Surrogate-model predictions

P6<sub>3</sub>/mmc Sr(10-11) on Cmcm CrB(010)
functional: estimated r²SCAN+rVV10
ideal work of separation: 2.14 J/m2

P4/mbm Nb<sub>3</sub>B<sub>2</sub>(111) on P6<sub>3</sub>/mmc Os(0001)
functional: estimated r²SCAN+rVV10
ideal work of separation: 5.52 J/m2

P6<sub>3</sub>/mmc Ho(10-10) on I4<sub>1</sub>/a CaZnF<sub>4</sub>(001)
functional: estimated r²SCAN+rVV10
remark: this method failed a lab check: work of separation
ideal work of separation: 2.34 J/m2

P-6m2 MoP(10-11) on P-6m2 NbN(10-10)
functional: estimated r²SCAN+rVV10
ideal work of separation: 2.63 J/m2

Immm RbO(001) on P4/nmm BaZrN2(001)
functional: estimated r²SCAN+rVV10
ideal work of separation: 0.38 J/m2

Mo<sub>2</sub>N(100) (anti-anatase structure) covered by Y(0001)
functional: estimated r²SCAN+rVV10
remark: this method has passed no lab check, and failed one on pairs that react
ideal work of separation: 2.91 J/m2

Fm-3m K2PdCl6(100) on I4/mmm PbF4(001)
functional: estimated r²SCAN+rVV10
ideal work of separation: 0.23 J/m2

R-3m CuAlO<sub>2</sub>(01-12) on I4/mmm Tb<sub>2</sub>O<sub>2</sub>Te(101)
functional: estimated r²SCAN+rVV10
ideal work of separation: 0.97 J/m2